## Zn₂SnSiAs₄ [I4̄], C substituting for As
ML-HSE06 hybrid DFT results
remark: further charges may be stable
(0/-) thermodynamic transition level above the valence band edge: 0.0 eV